Rough figures, taken from calculations and perturbed at random.

The predicted shift of the electron barrier for the arsenic impurity in a cavity of the amorphous Ti₀.₆₂(Si,Ge)0.38 overlayer at its contact with the Si₀.₅Ge₀.₅ substrate (site 3, neighbouring 3 Ti, 3 Ge and 1 Si, sample 1), using approximate r2SCAN (VASP, relaxed), is about -0.02 eV.
Approximate r2SCAN with HSE06 band edges | Ga₂AsSb (110) contacted by ScRh₃ (remark: this method failed its lab check) | hole barrier | about 0.2 eV
The approximate HSE value of the valence band offset (Ge less Si) for the interface of Ge on Si(111) is about 1.17 eV.
With the approximate PBE0 functional, the binding energy (positive if they attract) (Zr_Ga(+1) + v_O(+2) → Zr_Ga–v_O(+3)) for a defect pair of zirconium replacing gallium and an oxygen monovacancy (Zr(Ga)–V(O)) in monoclinic Ga₂O₃ (remark: Zr_Ga–v_O(+3) has rearranged away from the named sites) works out to -0.71 eV.
As for arsenic in ruthenium at 550 K, the segregation energy at the deepest site with approximate r²SCAN comes out at about -1.34 eV.
According to approximate r2SCAN with HSE06 band edges, the electron barrier for TiPt8 on CdSe(000-1) (remark: this method failed its lab check) equals -0.1 eV.
Turning to a defect pair of carbon on a lattice site and a cobalt interstitial defect (C(Si)–Coᵢ) in Si-I, the approximate HSE binding energy (positive if they attract) (between neutral defects) amounts to 0.48 eV.
Next is P in place of Ge or Si at the interface of Si0.5Ge0.5 on Si(001) (1.69×10¹⁴ per cm²) (remark: the alloy is an ordered stand-in), where approximate r²SCAN puts the segregation energy (from the interior of Si0.5Ge0.5) at -0.2 eV.
Property: metastable transition level below conduction band (+4/+3); system: a defect pair of an oxygen monovacancy and an oxygen monovacancy (V(O)–V(O)) in InGaZnO₄ (P2/m, atomically ordered alloy) (remark: v_O–v_O(+4) may not be converged); approximate HSE value: about 0.3 eV.
As for a defect pair of beryllium replacing aluminum and beryllium replacing aluminum (Be(Al)–Be(Al)) in wurtzite AlN (remark: the host may rearrange around Be_Al–Be_Al(+1)), the binding energy (positive if they attract) (Be_Al(0) + Be_Al(0) + h⁺ → Be_Al–Be_Al(+1)) with approximate HSE comes out at about 0.8 eV.
Next is Ga-doped a-Ti₀.₅₀(Si,Ge)0.50/Si₀.₅Ge₀.₅ contact sample 13 (dopant on Si site 1, plane 1, coordination: 2 Ge + 2 Si), where approximate r2SCAN (VASP, relaxed) puts the segregation energy from the bulk at -0.22 eV.
For Mg migration by the interstitial mechanism in La2O3 (P-3m1, hexagonal, charge +2) (remark: The lowest form's or the saddle's largest moves, in the smaller cell and then in HSE06, add up to over 0.8 Å, so HSE06's value is less sure), the upper bound on the migration barrier (in all three dimensions) expected from approximate r²SCAN is 1.87 eV.
Question: For a defect pair of phosphorus replacing silicon and an oxygen interstitial defect (P(Si)–Oᵢ) in 4H-SiC, what is the metastable transition level above valence band (0/-1) in approximate r²SCAN? Answer: about 1.60 eV.
The conduction offset (film less substrate) obtained with approximate r2SCAN+rVV10 with HSE06 band edges for the cubic aluminum antimonide (110)/monoclinic Bi₂In₄S₉ (001) heterointerface is about 0.00 eV.
Density functional theory with approximate LDA (Quantum ESPRESSO, on a learned potential's structure) puts the segregation energy per defect for a (10-13) grain boundary in Ru with S in hole 1 and S for its roomy atom at -1.61 eV.
Property: shift of the band offsets (Ge less Si0.25Ge0.75); system: Ge on (001)-oriented Si₀.₂₅Ge₀.₇₅ with C occupying Ge or Si lattice sites at the interface (areal density 1.59 × 10¹⁴ cm⁻²) (remark: the alloy is an ordered stand-in); approximate HSE value: about 0.0 eV.
We consider a defect pair of nitrogen replacing oxygen and an oxygen monovacancy (N(O)–V(O)) in theta-Al₂O₃, for which the approximate PBE0 transition level above valence band (+1/-1) is 4.02 eV.
